According to ML-HSE06 with spin–orbit coupling, GaSb/In0.25Al0.625Ga0.125As0.3125Sb0.6875 on InAs0.4375P0.5625(001) (remark: this method failed a lab check) has an electron barrier from the first layer into the second of 0.15 eV.

According to ML-HSE06 with spin–orbit coupling, the In$_{0.4375}$Al$_{0.5625}$As$_{0.75}$Sb$_{0.25}$/In$_{0.1875}$Al$_{0.4375}$Ga$_{0.375}$Sb interface (substrate: GaSb(001)) (remark: this method failed a lab check) has an electron barrier from the first layer into the second of 0.55 eV.

At the ML-HSE06 with spin–orbit coupling level, In0.1875Al0.625Ga0.1875As/Si0.71875Ge0.28125 on Si(001) (remark: this method failed a lab check) shows an electron barrier from the first layer into the second of -0.18 eV.

At the ML-HSE06 with spin–orbit coupling level, the In$_{0.3125}$Ga$_{0.6875}$As$_{0.3125}$Sb$_{0.6875}$/InAs$_{0.25}$P$_{0.5}$Sb$_{0.25}$ interface (substrate: GaSb(001)) (remark: this method failed a lab check) shows an electron barrier from the first layer into the second of -0.19 eV.

According to ML-HSE06 with spin–orbit coupling, the In$_{0.4375}$Ga$_{0.5625}$As/Al$_{0.875}$Ga$_{0.125}$As$_{0.375}$Sb$_{0.625}$ interface (substrate: In$_{0.375}$Ga$_{0.625}$As(001)) (remark: this method failed a lab check) has an electron barrier from the first layer into the second of 0.78 eV.

At the ML-HSE06 with spin–orbit coupling level, the In$_{0.5625}$Al$_{0.125}$Ga$_{0.3125}$As/Zn$_{0.375}$Mg$_{0.625}$Se interface (substrate: AlAs(001)) (remark: this method failed a lab check) shows an electron barrier from the first layer into the second of 0.59 eV.

According to ML-HSE06 with spin–orbit coupling, In0.5Al0.5Sb/In0.0625Ga0.9375As0.125Sb0.875 on InAs(001) (remark: this method failed a lab check) has an electron barrier from the first layer into the second of -0.53 eV.

At the ML-HSE06 with spin–orbit coupling level, the In$_{0.5}$Ga$_{0.5}$As$_{0.9375}$Sb$_{0.0625}$/In$_{0.9375}$Ga$_{0.0625}$P interface (substrate: InP(001)) (remark: this method failed a lab check) shows an electron barrier from the first layer into the second of 0.31 eV.